Machine-learning estimates for real and hypothetical materials.

ML-r2SCAN+rVV10 run on Ga2TeOS (Cc), at 300 K finished: isotopically pure lattice thermal conductivity = 5.1 W/(m K)
ML-r2SCAN+rVV10 run on Ba₂At₃Br (C2/m), at a temperature of 300 K finished: isotopically pure lattice thermal conductivity = 0.57 W/(m K)
ML-r2SCAN+rVV10 run on MgThRbCsS₄ (P-1), at a temperature of 300 K finished: isotopically pure lattice thermal conductivity = 1.21 W/(m K)
ML-r²SCAN run on ZnCuRbS₂ (Cmme) finished: mean lattice thermal conductivity with one isotope of each element at 300 K by the Boltzmann equation in r2SCAN = 1.27 W/(m K)
ML-r²SCAN run on Mo₃CdMgO₈ (P3m1), temperature: 300 finished: mean lattice thermal conductivity with one isotope of each element at 300 K by the Boltzmann equation in r2SCAN = 9.7 W/(m K)
ML-r²SCAN run on AuRuIrCuCd₆O₁₂ (C2/c), at a temperature of 300 K finished: isotopically pure lattice thermal conductivity = 3.06 W/(m K)
ML-r²SCAN run on Ac₂Se₃ (P2₁/m), at a temperature of 300 K finished: isotopically pure lattice thermal conductivity = 1.38 W/(m K)
ML-r²SCAN run on Al₃LuO₆ (Pnma), at a temperature of 300 K finished: isotopically pure lattice thermal conductivity = 7.7 W/(m K)
ML-r2SCAN+U run on Sm₂CoS₂O₁₄Te₂ (P-1), at a temperature of 300 K finished: isotopically pure lattice thermal conductivity = 1.32 W/(m K)
ML-r²SCAN run on Cs₃B₁₂H₁₂Cl (R-3m), at a temperature of 300 K finished: isotopically pure lattice thermal conductivity = 0.86 W/(m K)
ML-r2SCAN+rVV10 run on K2RbBaBr3F2 (Pnma), at 300 K finished: isotopically pure lattice thermal conductivity = 0.64 W/(m K)
ML-r2SCAN+rVV10 run on Al₂GeTe (I-42d) finished: mean lattice thermal conductivity with one isotope of each element at 300 K by the Boltzmann equation in r2SCAN = 24.1 W/(m K)
ML-r²SCAN run on Ca₃Ti₃O₁₀H₂ (P-1) finished: mean lattice thermal conductivity with one isotope of each element at 300 K by the Boltzmann equation in r2SCAN = 3.9 W/(m K)
ML-r2SCAN+rVV10 run on ordered MgTe₀.₂₅Se₀.₇₅ (P3m1), at a temperature of 300 K finished: isotopically pure lattice thermal conductivity = 12.2 W/(m K)
ML-r²SCAN run on MnMg₂Sr₂Se₅ (P6₅22), at a temperature of 300 K finished: isotopically pure lattice thermal conductivity = 1.30 W/(m K)
ML-r2SCAN+rVV10 run on Sn₂ZnCdAs₄ (I-4), at a temperature of 300 K finished: isotopically pure lattice thermal conductivity = 10.5 W/(m K)